According to ML-r2SCAN+rVV10, tantalum(110) deposited on TiO2-terminated barium titanate (001) (remark: this method failed a lab check) has an ideal work of separation of 3.24 J/m². At the ML-r2SCAN+rVV10 level, ruthenium(0001) deposited on lanthanum scandate (001) (remark: this method failed a lab check) shows an ideal work of separation of 1.72 J/m².